Surrogate-model predictions

Calculations on Si on Al's site next to W on Al's site in θ-Al2O3 with ML-HSE06 (remark: shallow levels aren't counted) yield a (+3/+2) level measured from the valence band maximum of 2.33 eV.

With surrogate HSE06, we obtain for Cl at a site normally held by Si as a nearest neighbour of the F interstitial in 4H-SiC (remark: shallow levels aren't counted) an energy of the +1/0 transition above the valence band top of 1.91 eV.